Surrogate-model predictions for known or invented materials.

Task: estimate the ML-r2SCAN+rVV10 result for amorphous Zn59Fe23Ge18 oxide (remark: a learned potential made the glass).
Answer: per-atom formation energy -1.72 eV per atom

Task: estimate the ML-r²SCAN result for SrCa₂PN (P4/mmm, No. 123).
Answer: bulk elastic modulus 64 GPa

Q: What does ML-r2SCAN with HSE06 band edges give for Se on Rb's site in Rb2Hg3Se4 (Ibam) (remark: further charges may be stable)?
A: The transition level ε(1+/0) measured from the VBM is 0.86 eV.

Task: estimate the ML-r²SCAN result for Li₂Mn₆Mo₃Ir₃Au₄ (I4̄m2, No. 119).
Answer: plasma frequency 2.35 eV

Q: What does ML-r2SCAN+rVV10 give for Sr₃ZnGe₂ (P2₁/c, No. 14)?
A: The shear modulus is 19.4 GPa.

Task: estimate the ML-r2SCAN+rVV10 result for tetragonal molybdenum dioxide (100) deposited on palmierite-type strontium orthovanadate (011̄2) (remark: this method failed a lab check).
Answer: W_sep 1.10 J m⁻²

Q: What does ML-r2SCAN+rVV10 give for the copper(100)/1L-antimonene contact?
A: The unrelaxed work of separation W_sep is 1.25 J m⁻².

Task: estimate the ML-r2SCAN with HSE06 band edges result for the V₃Ir/gallium arsenide (110) contact (remark: this method failed a lab check).
Answer: φBn 0.57 eV